# Approximate values from a learned model for possibly hypothetical materials (not calculations)

Si3BAs5 (C2/m), migration of the B interstitial, ion charge: 2, path: the easiest
functional: ML-r2SCAN on a learned potential's paths
activation barrier for hopping: 0.73 eV

LiAl3GeSb2 (C2/c), V_Ge migration, path: the easiest
functional: ML-r2SCAN on a learned potential's paths
activation barrier for hopping: 1.77 eV

Rb2Sb2OF10 (P21/c), V_O migration, ion charge: 2, path: the easiest
functional: ML-HSE06 on a learned potential's paths
activation barrier for hopping: 1.01 eV

Cu3GeS4 (I-42m), V_Cu migration, path: the easiest
functional: ML-r2SCAN on a learned potential's paths
activation barrier for hopping: 0.89 eV

lanthanum yttriate (Pnma), V_O migration, ion charge: -2, path: the easiest
functional: ML-r2SCAN on a learned potential's paths
activation barrier for hopping: 0.48 eV

Y4In2O (I4/mmm), O migration by the interstitial mechanism, path: the easiest
functional: ML-r2SCAN+U on a learned potential's paths
activation barrier for hopping: 1.37 eV

Rh2Cu (P-3m1), V_Rh migration, path: the easiest
functional: ML-r2SCAN on a learned potential's paths
activation barrier for hopping: 1.57 eV

Ho3VN7 (Cmcm), migration of the N interstitial, path: the easiest
functional: ML-r2SCAN on a learned potential's paths
activation barrier for hopping: 0.96 eV

Ba2Ni2Al (C2/c), migration of the Ba interstitial, path: the easiest
functional: ML-r2SCAN on a learned potential's paths
activation barrier for hopping: 0.19 eV

LaPdSn (F-43m), migration of the La interstitial, path: the easiest
functional: ML-HSE06 on a learned potential's paths
activation barrier for hopping: 0.85 eV

fcc elemental gallium, migration of the Ga interstitial, path: the easiest
functional: ML-r2SCAN on a learned potential's paths
activation barrier for hopping: 0.01 eV

Ba2Sr2Bi2S (I4/mmm), migration of the Ba interstitial, ion charge: 2, path: the easiest
functional: ML-HSE06 on a learned potential's paths
activation barrier for hopping: 0.64 eV

Ga2SeO6 (P42/mnm), V_O migration, ion charge: -2, path: the easiest
functional: ML-HSE06 on a learned potential's paths
activation barrier for hopping: 1.29 eV

RbAlAs2O7 (P-1), migration of the O interstitial, ion charge: -2, path: the easiest
functional: ML-r2SCAN on a learned potential's paths
activation barrier for hopping: 0.85 eV

Ca3LaHf12Zr4N20 (R-3m), V_N migration, path: the easiest
functional: ML-r2SCAN on a learned potential's paths
activation barrier for hopping: 3.05 eV

OsSbSe (P21/c), V_Se migration, ion charge: -2, path: the easiest
functional: ML-HSE06 on a learned potential's paths
activation barrier for hopping: 2.56 eV

Ba3V2Si4 (C2/m), migration of the Si interstitial, path: the easiest
functional: ML-r2SCAN on a learned potential's paths
activation barrier for hopping: 0.84 eV

CaAl5 (P6/mmm), Al migration by the vacancy mechanism, path: the easiest
functional: ML-r2SCAN on a learned potential's paths
activation barrier for hopping: 0.51 eV

dibarium germanate (Pnma), V_Ba migration, ion charge: 2, path: the easiest
functional: ML-r2SCAN on a learned potential's paths
activation barrier for hopping: 1.40 eV

ZnMg3Se4 (R3m), migration of the Se interstitial, path: the easiest
functional: ML-HSE06 on a learned potential's paths
activation barrier for hopping: 0.42 eV

molybdenum monocarbide (P-6m2), V_C migration, path: the easiest
functional: ML-r2SCAN on a learned potential's paths
activation barrier for hopping: 3.31 eV

zinc-blende beryllium telluride, V_Te migration, ion charge: -2, path: the easiest
functional: ML-HSE06 on a learned potential's paths
activation barrier for hopping: 2.37 eV

MnV (Pm-3n), v_Mn migration, path: the easiest
functional: ML-r2SCAN on a learned potential's paths
activation barrier for hopping: 1.16 eV

Bi2Te2O (R-3m), migration of the Bi interstitial, ion charge: 3, path: the easiest
functional: ML-HSE06 on a learned potential's paths
activation barrier for hopping: 1.03 eV